Estimates, from a fitted model

For each compound: ML-estimated band gap [eV]; ML-estimated mean atomic volume [Å³]; ML-estimated relative permittivity; ML-estimated formation enthalpy [eV per atom]; ML-estimated Debye temperature Θ_D [kelvin]
Zn0.71S0.7Ga0.29P0.3: 2.7 20.0 9.6 -0.87 359
BCuOS0.7Se0.3: 3.1 12.71 9.1 -1.16 385
Al2PAs: 2.2 21.5 10.1 -0.71 443
CaSBiO: 1.3 21.3 28.9 -1.78 219
BaCu2SrSe4: 1.2 25.0 14.2 -1.23 220
Zn0.89Ga0.11As0.01Se0.99: 2.4 22.9 9.5 -0.84 271
Tm2Mg2O5: 6.0 11.67 15.6 -3.56 486
Ga1.2Al0.8O3: 5.9 9.64 11.1 -2.76 688